Learned estimates of DFT results for real and hypothetical materials (not first-principles results):

| Formula | Symmetry | Theory | Remark | Result |
|---|---|---|---|---|
| a-Al2O3 with an Os3Hf overlayer, interfacial oxygen 2 nm⁻² | - | ML-DFT (r2SCAN) | a learned potential made the glass | unrelaxed W_sep 2.77 J/m2 |
| InGaSb (87.5% In)/InGaSb (6.25% In), strained to In0.8125Al0.1875Sb (001) | - | ML-HSE06 with spin–orbit coupling | this method failed a lab check | valence band offset Ev(first layer) − Ev(second layer) -0.20 eV |
| (211) monoclinic Hf4Sb5 surface | #10 | ML-DFT (r2SCAN) | - | workfunction 4.37 eV |
| monoclinic C18H6Br2N2O2 | #14 | ML-DFT (r2SCAN) | - | hole eff. mass 3.7 m_0 |
| α-silicon nitride-type Si3N4(10−10) with a Cu(111) overlayer | - | ML-r²SCAN+rVV10 | this method failed a lab check | interface separation energy 1.94 J/m2 |
| RbErO2(0001)/cubic HfO2(110) junction | - | ML-r²SCAN+rVV10 | this method failed a lab check | work of separation per unit area 0.27 J/m2 |
| orthorhombic HfTi2N4 | #63 | ML-DFT (r2SCAN) | - | estimated energy band gap 0.00 eV |
| cubic CdS(110)/CuInSe2(103) junction | - | ML-r²SCAN+rVV10 | this method failed a lab check | work of separation per unit area 1.02 J/m2 |
| monoclinic ordered Mg1.5Zn0.5Ni3Rh | #11 | ML-DFT (r2SCAN) | - | E_f -0.17 eV atom⁻¹ |
| Pnma SrCaGe(100) on P4/nmm BaHCl(101) | - | ML-r²SCAN+rVV10 with HSE06 band edges | - | valence band offset Ev(film) − Ev(substrate) 3.73 eV |
| interface between a-SiO2 and InAs | - | ML-r²SCAN with hybrid band edges | a learned potential made the glass; this method failed a lab check | conduction band offset (insulator relative to the semiconductor) 5.10 eV |
| Bi2Se3(0001)/LaCuOS(102) junction | - | ML-r²SCAN+rVV10 | this method failed a lab check | work of separation per unit area 0.50 J/m2 |
| orthorhombic Cs2Al2InHOF9 | #58 | ML-r²SCAN and r²SCAN+rVV10 | - | static εr 6.8 |
| Ti3InN(100)/La2GeI2(0001) junction | - | ML-r²SCAN+rVV10 | this method failed a lab check | work of separation per unit area 0.67 J/m2 |
| monoclinic Co2Ni8Rh | #12 | ML-DFT (r2SCAN) | - | modulus of elasticity in shear 102 GPa |
| non-crystalline Al26B10.7Si2.8O60.6 | - | ML-r²SCAN+rVV10 | a learned potential made the glass | ΔEf -3.00 eV atom⁻¹ |